# Output of a DFT surrogate for possibly hypothetical materials (not first-principles results)

We ran ML-r²SCAN on Al2 As2 Ca1 O7 (space group R32, #155) and found that its electronic permittivity by r2SCAN is 2.97.
When H6 Mn3 O24 S4 Se2 (space group P2, #3) is calculated with ML-r2SCAN+U, the estimated band gap is 2.78 eV.
When a-(HfO2)0.663(Al2O3)0.141(Ta2O5)0.086(TiO2)0.11 is calculated with ML-r2SCAN+rVV10 (remark: a learned potential made the glass), the formation energy is -3.48 eV/atom.
We ran ML-r2SCAN+U on Ra3MnMoIrO9 (space group R-3m) (remark: without LO-TO splitting) and found that its highest zone-center phonon frequency is 751 cm-1.
When a copper vacancy in ordered CuInTe0.5S1.5 (space group C2, #5) is calculated with ML-r2SCAN with HSE06 band edges (remark: further charges may be stable), the transition level above valence band (0/-1) is 0.02 eV.
We ran ML-r2SCAN with hybrid band edges on Zr2Dy2O7 deposited on monolayer MoSe2 (remark: a learned potential made the glass; this method failed a lab check; 4f levels left out) and found that its electron barrier is 2.48 eV.
When interstitial Si in SrCaSi (space group Pnma) is calculated with ML-HSE (remark: further charges may be stable), the transition level above valence band (+1/0) is 0.60 eV.
When Bi1 Dy2 O14 Te4 Y1(010) (space group Pmn21, #31) is calculated with ML-r²SCAN (remark: 4f levels left out), the ionization energy is 6.18 eV.
We ran ML-r2SCAN+rVV10 on the interface between Hf (0001) and β-YF3-structured YF3 (111) (remark: this method failed a lab check) and found that its work of separation is 1.21 J/m².
We ran ML-r²SCAN on amorphous Zr13Mg39Se34S14 (remark: a learned potential made the glass) and found that its static dielectric constant is 14.0.
We ran ML-r²SCAN on Zr55Ti22Nb12B11 metallic glass (at.%) (remark: a learned potential made the glass) and found that its formation energy is 0.04 eV/atom.
We ran an ML model of a dielectric-dependent hybrid + SOC on the junction between K0.5Ag0.5TaO3 and LaAl0.5In0.5O3 on a (001) LaGaO3 substrate (remark: this method failed a lab check) and found that its hole barrier from the first layer into the second is 0.46 eV.
When BaCrO4 (space group P21/c) (at 300 K) is calculated with ML-r²SCAN, the isotopically pure lattice thermal conductivity is 1.12 W/(m K).
We ran ML-r2SCAN+rVV10 on a-P0.52B0.48O1.117N0.602 (remark: a learned potential made the glass) and found that its formation energy is -1.81 eV/atom.
We ran ML-r2SCAN+rVV10 on P-3m1 HfSe2(0001) on Fm-3m CeO2(111) (remark: this method failed a lab check) and found that its work of separation is 0.39 J/m².
When Mn17 Sr2(10-11) (space group R-3m, #166) is calculated with ML-r2SCAN+rVV10, the work function is 3.09 eV.
We ran ML-r2SCAN+rVV10 on the WTe2 (001)/SiO2 (101) [I-42d] interface (remark: this method failed a lab check) and found that its work of separation is 0.63 J/m².
When NbPd2Pt3 (space group P21/m) is calculated with ML-r2SCAN, quasi-harmonic to first order, the mean linear thermal expansion at 300 K by r2SCAN is 9.5 10⁻⁶/K.
When Pd4InBi (space group C2/m) is calculated with ML-revTPSS, the formation energy is -0.33 eV/atom.
We ran ML-r²SCAN on the (120) surface of Na4RhO4 (space group I4/m) and found that its surface energy is 0.54 J/m2.
When the (0001) surface of Al18WMo2O36 (space group P-3) is calculated with ML-r²SCAN, the ionization energy is 7.88 eV.
We ran ML-r²SCAN on C1 Cu2 S4 Tl1 (space group P3121, #152) (temperature: 300) and found that its mean lattice thermal conductivity with one isotope of each element at 300 K by the Boltzmann equation in r2SCAN is 0.61 W/(m K).
We ran ML-r²SCAN on O10 Ru3 Sr4(310) (space group Cmce, #64) and found that its work function is 3.82 eV.
We ran ML-r²SCAN on Si18.6Sc17.4Mg1.9O55.9N6.2 glass (remark: a learned potential made the glass) and found that its estimated gap with tail states is 3.62 eV.
When B11H18Br4O5SbZn (space group P-1) is calculated with ML-r2SCAN+rVV10, the hole mass is 8.2 m_e.
We ran ML-r²SCAN on crystalline Ti3WC4 on amorphous HfSiO4 (remark: a learned potential made the glass) and found that its unrelaxed work of separation is 0.91 J/m².
When a neutral Pr vacancy in Pr2BiS2 (space group I4/mmm) (Pr-rich) is calculated with ML-r²SCAN, the formation energy is 5.41 eV.
When monolayer WS2 contacted by NiAl (110) is calculated with ML-r2SCAN+rVV10 with HSE06 band edges (remark: this method failed a lab check), the electron barrier is 0.68 eV.
When a-Si0.71Ti0.21Mg0.08O1.28N0.427 is calculated with ML-r2SCAN+rVV10 (remark: a learned potential made the glass), the Young's modulus is 110 GPa.
We ran ML-r2SCAN+rVV10 on MgSc2Zn2Sb2Se9 (space group P-3m1) (remark: without LO-TO splitting) and found that its highest zone-center phonon frequency is 296 cm-1.
We ran ML-r²SCAN on O8 Ra3 Si2 Sr1(01-18) (space group P-3m1, #164) and found that its ionization energy is 4.36 eV.
We ran ML-HSE on Sb on Ge's site in GeSe2 (space group Fdd2) (remark: further charges may be stable) and found that its transition level above valence band (+1/0) is 1.29 eV.